Estimated by a model fitted to DFT

* tetragonal SrTiO3 (I4/mcm), Si_Ti-N_i complex: estimated HSE06 (remark: shallow levels aren't counted) thermodynamic +3/+2 level above the valence band 0.9 eV
* alpha-Al2O3 (R-3c), Ge on the Al site beside Cd replacing an Al atom: ML-estimated HSE06 (remark: shallow levels aren't counted) -2/-4 charge-state transition energy above the VBM 8.07 eV